ScHS (P4/mmm); ML-r2SCAN; m*_DOS,h 0.5 m₀
CaSn2S5 (P212121); ML-r²SCAN+rVV10; m*_DOS,h 5 m₀
PbLaY3Ge3O13 (P63); ML-r2SCAN; m*_DOS,h 7 m₀
BaAcFe2O5 (P4/mmm); ML-r²SCAN+U; m*_DOS,h 7 m₀
SrCa2MnF8 (P-1); ML-r2SCAN; m*_DOS,h 12 m₀
Rb2CoNpO6 (Fm-3m); ML-r2SCAN; m*_DOS,h 7 m₀
C14H14BrNO4 (P-1); ML-r²SCAN+rVV10; m*_DOS,h 9 m₀
YCsI4 (C2/m); ML-r²SCAN+rVV10; m*_DOS,h 2.1 m₀
NiPd3O6 (R3); ML-r²SCAN+U; m*_DOS,h 6 m₀
KY2Cl6 (P-4m2); ML-r²SCAN+U+rVV10; m*_DOS,h 5 m₀
CsKGeTeS2 (C2/m); ML-r²SCAN+rVV10; m*_DOS,h 2.3 m₀
Ge10H24Cl4CuN4S2 (P-1); ML-r²SCAN+rVV10; m*_DOS,h 6 m₀
LaAgOSe (P4bm); ML-r2SCAN; m*_DOS,h 2.0 m₀
Rb2CsLiS2 (Ibam); ML-r2SCAN; m*_DOS,h 3.3 m₀
Sr6OSe3S2 (C2/m); ML-r²SCAN+rVV10; m*_DOS,h 1.4 m₀
BaTeO3 (Pnma); ML-r2SCAN; m*_DOS,h 5 m₀